These calculated values have been blurred a little, so none is exact

{"compound": "monoclinic zirconia", "space_group": "P21/c", "system": "Nb-on-Zr substitution paired with a Mg-on-Zr substitution (NbZr–MgZr)", "method": "approximate HSE", "trap level Et − Ev (-1/-2) [eV]": 4.07}
{"compound": "α-quartz silica", "system": "diffusion of interstitial Li, q = +1", "method": "approximate r²SCAN", "energy barrier for migration along [0 0 1] [eV]": 0.12}
{"compound": "corundum alumina", "system": "diffusion of interstitial Mo, q = +2, unpaired electrons: 2", "method": "approximate r²SCAN", "remark": "1 of the search's elastic bands or relaxations gave no result, which could hide a lower path", "energy barrier for migration along [0 0 1] [eV]": 3.74}
{"compound": "rutile tin dioxide", "system": "Nb–vacancy pair moving on the Sn sublattice, q = -3", "method": "approximate r²SCAN", "energy barrier for migration along [0 0 1] [eV]": 4.42}
{"compound": "wurtzite ZnO", "space_group": "P63mc", "system": "F on O's site next to S on O's site", "method": "approximate HSE", "Eb for F_O• + S_O× ⇌ (F_O-S_O)• (isolated defects minus complex) [eV]": -0.15}
{"compound": "polar orthorhombic hafnium oxide", "space_group": "Pca21", "system": "O vacancy paired with a Si-on-Hf substitution (VO–SiHf)", "method": "approximate HSE", "trap level Et − Ev (+2/+1) [eV]": 4.23}
{"compound": "wurtzite gallium nitride", "space_group": "P63mc", "system": "Li-on-Ga substitution paired with a Be-on-Ga substitution (LiGa–BeGa)", "method": "approximate HSE", "remark": "the host may rearrange around Be_Ga–Li_Ga(+1); the host may rearrange around Be_Ga–Li_Ga(0)", "trap depth Ec − Et (+1/0) [eV]": 3.16}
{"compound": "ordered Hf0.5Zr0.5O2", "space_group": "Pc", "system": "Ti-on-Hf substitution (TiHf), modeled as an ordered alloy", "method": "approximate HSE", "trap level Et − Ev (0/-1) [eV]": 3.77}
{"compound": "tetragonal tin monoxide", "system": "diffusion of interstitial Ag, q = +1", "method": "approximate HSE", "migration energy for two-dimensional diffusion in the (0 0 1) plane [eV]": 0.45}
{"compound": "cuprite cuprous oxide", "system": "Cu vacancy (VCu)", "method": "approximate HSE", "remark": "the host may rearrange around v_Cu(0)", "trap level Et − Ev (0/-1) [eV]": 0.3}
{"compound": "cubic diamond (carbon)", "system": "S on a lattice site paired with N on a lattice site (SC–NC)", "method": "approximate HSE", "trap level Et − Ev (+2/+1) [eV]": 0.73}
{"compound": "magnesium oxide", "space_group": "Fm-3m", "system": "Ga-on-Mg substitution paired with a B-on-Mg substitution (GaMg–BMg)", "method": "approximate HSE", "Eb for B_Mg• + Ga_Mg′ ⇌ (B_Mg-Ga_Mg)× (isolated defects minus complex) [eV]": 1.53}
{"compound": "rutile titanium dioxide", "system": "diffusion of interstitial Na, q = +1", "method": "approximate r²SCAN", "energy barrier for migration along [0 0 1] [eV]": 0}
{"compound": "4H-silicon carbide", "system": "B-on-Si substitution paired with a B-on-Si substitution (BSi–BSi)", "method": "approximate HSE", "trap level Et − Ev (0/-1) [eV]": 1.31}
{"compound": "cubic Y2O3", "space_group": "Ia-3", "system": "Hf on Y's site", "method": "approximate HSE", "trap level Et − Ev (0/-1) [eV]": 5.64}
{"compound": "LaAlO3", "space_group": "R-3c", "system": "Ar migration by the interstitial mechanism, rhombohedral, charge 0", "method": "approximate r²SCAN", "3D migration barrier [eV]": 0.88}
{"compound": "zincblende indium phosphide", "system": "P vacancy paired with a Zn-on-In substitution (VP–ZnIn)", "method": "approximate HSE", "Eb for neutral pair from neutral constituents (isolated defects minus complex) [eV]": 2.61}
{"compound": "cubic boron nitride", "system": "interstitial H paired with a Be-on-B substitution (H_i–Be_B)", "method": "approximate HSE", "Eb for Be_B′ + H_i′ ⇌ (Be_B-H_i)′′ (isolated defects minus complex) [eV]": -0.2}
{"compound": "zinc-blende SiGe", "space_group": "F-43m", "system": "P on Ge's site next to a vacancy of Ge, an ordered alloy", "method": "approximate HSE", "remark": "P_Ge–v_Ge(0) can rearrange into a lower defect; P_Ge–v_Ge(-1) can rearrange into a lower defect; the host may rearrange around P_Ge–v_Ge(-1); P_Ge–v_Ge can rearrange into a lower defect", "trap depth Ec − Et (0/-1) [eV]": 0.78}
{"compound": "diamond cubic Si", "space_group": "Fd-3m", "system": "Te on Si's site next to interstitial Cl", "method": "approximate HSE", "remark": "Te_Si–Cl_i(+3) is lower with its parts further apart; at or just beyond a band edge in HSE06", "trap level Et − Ev (+3/+1) [eV]": -0.47}
{"compound": "A-lanthanum oxide", "system": "Y-on-La substitution paired with an Y-on-La substitution (YLa–YLa)", "method": "approximate HSE", "remark": "a level of Y_La(-1) may be missing", "Eb for Y_La′ + Y_La× ⇌ (Y_La-Y_La)′ (isolated defects minus complex) [eV]": 0.37}
{"compound": "beta-silicon nitride", "system": "Mg-on-Si substitution paired with a C-on-N substitution (MgSi–CN)", "method": "approximate HSE", "remark": "C_N–Mg_Si can rearrange into a lower defect", "Eb for C_N• + Mg_Si× + h⁺ ⇌ (C_N-Mg_Si)•• (isolated defects minus complex) [eV]": 1.58}
{"compound": "2H-aluminum nitride", "system": "Y-on-Al substitution paired with a Ca-on-Al substitution (YAl–CaAl)", "method": "approximate HSE", "Eb for Fermi level at the valence band maximum (isolated defects minus complex) [eV]": -0.35}
{"compound": "rutile germanium dioxide", "system": "S–vacancy pair moving on the O sublattice, q = +2", "method": "approximate r²SCAN", "migration energy for two-dimensional diffusion in the (0 0 1) plane [eV]": 2.24}